{"compound": "orthorhombic Nd₆Gd₃In₂GaO₁₈", "space_group": "Imm2, orthorhombic", "method": "ML-r2SCAN", "total infrared intensity [km/mol]": 23959}
{"compound": "monoclinic Rb₃Cu₈TcAs₄O₅", "space_group": "Pc, monoclinic", "method": "ML-r2SCAN+rVV10 and r2SCAN", "largest shear d [pC/N]": 11.3}
{"compound": "monoclinic Sr₂Ni₂In", "space_group": "C2/c, monoclinic", "method": "ML-r2SCAN", "absorption of a small sphere in water (700 to 1350 nm) [μm²/μm³]": 5.64}
{"compound": "rhombohedral Ca₂SbBr", "space_group": "R3̄m, rhombohedral", "method": "ML-r2SCAN+rVV10 shifted to the HSE06 gap", "onset of direct absorption at 1 per μm [eV]": 1.98}
{"compound": "orthorhombic Zr₂InAl₂", "space_group": "Cmcm, orthorhombic", "method": "ML-r2SCAN", "interband ε2 (5 eV)": 11.7}
{"compound": "monoclinic TaTl₃Ge₃S₇", "space_group": "Cc, monoclinic", "system": "point defect La(Ge)", "method": "ML-DD-RSH-CAM", "remark": "further charges may be stable", "transition level below conduction band (+1/0) [eV]": 0.23}
{"compound": "monoclinic ZnCr₃Ga₈Si₂Ir₃Pt₃", "space_group": "C2/m, monoclinic", "method": "ML-r2SCAN", "permittivity at 633 nm (ε2)": 20.9}
{"compound": "monoclinic Ta₃Ti₉Ni₂B₆C₁₂", "space_group": "C2/c, monoclinic", "method": "ML-r2SCAN", "Debye temperature of the mean phonon frequency [K]": 888}
{"compound": "rhombohedral B₈H₈Se₂S", "space_group": "R32, rhombohedral", "method": "ML-r2SCAN + SOC", "conduction spin splitting [meV]": 0.1}
{"compound": "tetragonal Sr₂MnPtO₆", "space_group": "I4/m, tetragonal", "method": "ML-r2SCAN+U", "size of the spin polarisation at Fermi level [%]": 53.3}
{"compound": "tetragonal Li₂Gd₂Ni₃PbO₉", "space_group": "I4̄2m, tetragonal", "method": "ML-r2SCAN+U", "electron mass (in the ab plane) [m_e]": 0.51}
{"compound": "Al₀.₈₁₂₅In₀.₁₈₇₅As/Ga₀.₉₃₇₅Al₀.₀₆₂₅As, (001) orientation, at the in-plane lattice constant of AlAs₀.₆₈₇₅P₀.₃₁₂₅", "method": "ML-HSE06 + SOC", "predicted first layer's gap [eV]": 1.72}
{"compound": "orthorhombic Al₄SnO₇", "space_group": "Pmn2₁, orthorhombic", "system": "point defect Coᵢ", "method": "ML-r2SCAN, against HSE06's band edges", "defect's deepest level, from the nearer band edge [eV]": 1.81}
{"compound": "Zn₃₁Zr₇.₄Ge₅.₂O₅₆.₃ glass", "method": "ML-r2SCAN+rVV10", "remark": "a learned potential made the glass", "mean bond length [Å]": 1.995}
{"compound": "LiPd", "space_group": "P-6m2", "method": "ML-r2SCAN", "vibrational free energy (100 K) [meV/atom]": 38.3}
{"compound": "MnTaO3", "space_group": "C2/m", "method": "ML-HSE06", "density [g/cm³]": 7.45}
{"compound": "hexagonal LaSc₂Ga₆", "space_group": "P6/mmm, hexagonal", "method": "ML-r2SCAN", "Young's modulus [GPa]": 138}
{"compound": "orthorhombic AgMgF₅", "space_group": "Imma, orthorhombic", "method": "ML-r2SCAN shifted to the HSE06 gap", "predicted onset above band gap [eV]": 0.214}
{"compound": "monoclinic PdZn₂Au₁₅Ca₂", "space_group": "Pm, monoclinic", "method": "ML-HSE06", "volume [Å³/atom]": 18.8}
{"compound": "orthorhombic PrNb₃₃V₃Co₂B₃₈", "space_group": "Cmce, orthorhombic", "method": "ML-r2SCAN", "remark": "4f moments left out", "largest spin moment within a sphere [μB]": 1.45}
{"compound": "rhombohedral In₂GaOsBr₆", "space_group": "R3, rhombohedral", "method": "ML-r2SCAN+rVV10 shifted to the HSE06 gap", "onset of direct absorption at 10 per μm [eV]": 2.22}
{"compound": "Lu2OSe2", "space_group": "Pnma", "system": "(101) surface", "method": "ML-r2SCAN+rVV10", "filled surface states above valence top [eV]": 0.410}
{"compound": "tetragonal ZnInAlSe₄", "space_group": "I4̄, tetragonal", "method": "ML-r2SCAN and r2SCAN+rVV10", "electronic polarisability [Å³ per formula unit]": 26.9}
{"compound": "triclinic Gd₉Bi₅O₅", "space_group": "P1̄, triclinic", "method": "ML-r2SCAN", "lowest plasma frequency [eV]": 0.79}
{"compound": "orthorhombic In₃RuO₇", "space_group": "C222₁, orthorhombic", "system": "T = 300 K", "method": "ML-r2SCAN", "median lifetime (heat carriers) [ps]": 5.5}
{"compound": "hexagonal MgGa₂Fe₂NiPt₆", "space_group": "P6̄m2, hexagonal", "method": "ML-r2SCAN", "lowest plasmon [eV]": 17.3}
{"compound": "rhombohedral barium orthovanadate (Ba₃V₂O₈)", "space_group": "R3̄m, rhombohedral", "system": "neutral point defect Vac(V), V-rich", "method": "ML-r2SCAN", "change of net moment [μB]": 0.97}
{"compound": "hexagonal rubidium auride oxide (Rb₃AuO)", "space_group": "P6₃/mmc, hexagonal", "method": "ML-r2SCAN+rVV10", "predicted least direct gap with spin-orbit coupling [eV]": 1.15}
{"compound": "Sr3Ni4Sb4", "space_group": "Immm", "method": "ML-r2SCAN", "bulk over shear modulus": 2.08}
{"compound": "MoO3", "space_group": "Pna21", "system": "Y on Mo's site, in the growth that favours it most", "method": "ML-r2SCAN with HSE06 band edges", "remark": "further charges may be stable", "formation energy with Fermi level at valence band top (charge +2) [eV]": 1.77}
{"compound": "CaZn2Sn2Se7", "space_group": "Imm2", "method": "ML-r2SCAN shifted to the HSE06 gap", "efficiency of an ideal solar cell 0.5 μm thick by direct absorption [%]": 23.7}
{"compound": "triclinic (N₂F₆)(C₂O₂N₈)", "space_group": "P1̄, triclinic", "method": "ML-r2SCAN+rVV10", "Debye temperature [K]": 260}